## WNiO$_{3}$F$_{2}$ (space group P2$_{1}$/m)
ML-r2SCAN results
m$_{h}$: 6.0 m_0

## PaCsRb$_{2}$S$_{4}$ (space group P2/m)
ML-r2SCAN+rVV10 results
m$_{h}$: 1.41 m_0

## BeSbAsO$_{6}$ (space group C2/c)
ML-r2SCAN results
m$_{h}$: 3.5 m_0

## AgNO3 (space group R-3c)
ML-r2SCAN results
m$_{h}$: 3.22 m_0

## In$_{8}$Mg$_{3}$Sr$_{5}$O$_{20}$ (space group C2/m)
ML-r2SCAN results
m$_{h}$: 3.7 m_0

## C$_{22}$H$_{18}$F$_{4}$Cl$_{2}$P$_{2}$S$_{2}$ (space group P$\bar{1}$)
ML-r2SCAN+rVV10 results
m$_{h}$: 7.4 m_0

## Pb$_{5}$Ti$_{2}$U$_{3}$K$_{10}$Se$_{20}$ (space group P2/m)
ML-r2SCAN+rVV10 results
m$_{h}$: 3.9 m_0

## AuTlBr$_{2}$ (space group R$\bar{3}$m)
ML-r2SCAN+rVV10 results
m$_{h}$: 1.02 m_0

## BeCdS$_{2}$ (space group P$\bar{4}$m2)
ML-r2SCAN+rVV10 results
m$_{h}$: 0.77 m_0

## Ti$_{3}$CoMgO$_{8}$ (space group R$\bar{3}$m)
ML-r2SCAN+U results
m$_{h}$: 7.0 m_0

## ordered KSe$_{0.5}$S$_{0.5}$ (space group Cmcm)
ML-r2SCAN+rVV10 results
m$_{h}$: 1.74 m_0

## MgNaK$_{2}$Cl$_{5}$ (space group Cmc2$_{1}$)
ML-r2SCAN+rVV10 results
m$_{h}$: 5.4 m_0